# Machine-learning estimates for possibly hypothetical materials

ML-DFT-r2SCAN run on monoclinic Sr4RhZn3 [P2_1/m] finished: real permittivity ε′ at 633 nm = -5.5
ML-DFT-r2SCAN run on Y2Pt4Mg5 [Fmmm] finished: real permittivity ε′ at 633 nm = -7.3
ML-DFT-r2SCAN run on tetragonal Sr3Sn2N2 [I4/mmm] finished: real permittivity ε′ at 633 nm = 3.6
ML-DFT-r2SCAN run on rhombohedral Sn2Sr2Ca3 [R-3m] finished: real permittivity ε′ at 633 nm = 9.5